Machine-learning estimates, not calculations

Ir$_3$Ge$_7$ (110) (Im-3m) grown on Sr$_2$NI (10-14) (R-3m) | estimated r²SCAN+rVV10 (remark: this method failed a lab check: work of separation) | work of separation (WoS) 0.99 J m⁻²
TaC (100) (Fm-3m) grown on TaO$_2$ (100) (P4$_2$/mnm) | estimated r²SCAN+rVV10 | work of separation (WoS) 0.91 J m⁻²
Nb$_3$B$_4$ (001) (Immm) grown on SrF$_2$ (110) (Fm-3m) | estimated r²SCAN+rVV10 (remark: this method failed a lab check: work of separation) | work of separation (WoS) 0.69 J m⁻²
Hf$_2$Ge (211) (I4/mcm) grown on YH$_2$ (110) (Fm-3m) | estimated r²SCAN+rVV10 | work of separation (WoS) 1.82 J m⁻²
HfS$_3$ (001) (P2$_1$/m) grown on Cr$_2$O$_3$ (01-12) (R-3c) | estimated r²SCAN+rVV10 | work of separation (WoS) 0.41 J m⁻²
Pd$_5$B$_2$ (100) (C2/c) grown on W$_2$B (101) (I4/mcm) | estimated r²SCAN+rVV10 | work of separation (WoS) 4.15 J m⁻²
F-43m CuI(100) on I-42d AgGaSe2(101) | estimated r²SCAN+rVV10 | work of separation (WoS) 0.39 J m⁻²
InSb (100) (F-43m) grown on CdS (10-10) (P6$_3$mc) | estimated r²SCAN+rVV10 | work of separation (WoS) 0.64 J m⁻²